These calculated values have been blurred a little, so none is exact.

Note on O as an interstitial at the interface of Ge on Si(111) (1.95×10¹⁴ per cm²): segregation energy from bulk Si with approximate DFT-HSE06 is about 0.0 eV.
For Bi replacing Sb at the interface between InAs and the GaSb(001) substrate (1.33×10¹⁴/cm²), approximate DFT-r2SCAN gives the dopant energy at the interface relative to that in bulk GaSb as -0.1 eV.
The approximate DFT-HSE06 trap level Et − Ev (0/2-) for B on a lattice site neighboring B on a lattice site in diamond cubic elemental silicon (No. 227) is about 0.84 eV.
Based on approximate r2SCAN+rVV10 with HSE06 band edges, the VBO (WTe2 − CdPSe3) for a bilayer with CdPSe3 on top of WTe2 (remark: this method failed a lab check: barrier for holes) is estimated at 1.46 eV.
Note that the approximate DFT-r2SCAN pair binding energy for (Si_Al-Va_Al)^+ formed from Si_Al^+ + Va_Al^0 (isolated defects minus complex) for a vacant Al site neighboring Si on the Al site in rhombohedral perovskite lanthanum aluminum oxide (remark: the host may rearrange around Si_Al–v_Al(+1)) is 0.72 eV.
We consider R-3m KPrO2(0001) on Pmn21 Cu2MgSiSe4(110), for which the approximate r2SCAN+rVV10 work of separation W_sep is 0.33 J/m2.
For the trap level Et − Ev (0/-) of a vacant O site neighboring Ge on the Al site in alpha-aluminium oxide (No. 167) (remark: Ge_Al–v_O can rearrange into a lower defect), approximate PBE0 yields about 6.9 eV.
For reference, the approximate DFT-r2SCAN unrelaxed work of separation for a film of crystalline Nb3HfC4 on HfO2, interfacial oxygen 4.5 nm⁻² (remark: a learned potential made the glass) is 3.0 J/m2.
For Sn for Si in plane 1 (site 2, with 2 Mo and 3 Si as neighbours) at a contact of amorphous Mo0.33Si0.67 on Si, sample 1, the segregation energy E_seg from the bulk at the approximate HSE06 + SOC level of theory is about -0.84 eV.
